Estimated by a model fitted to DFT

Task: estimate the ML-HSE06 result for Te on Si's site next to interstitial Na in diamond cubic Si (space group Fd-3m).
Answer: charge-conserving binding energy for Te_Si(+2) + Na_i(+1) → Te_Si–Na_i(+3) -0.74 eV

Task: estimate the ML-predicted HSE06 result for H on the Si sublattice next to Be occupying one Si site in 4H-SiC (remark: shallow levels aren't counted).
Answer: thermodynamic charge transition level (-2/-3) from the valence band 1.81 eV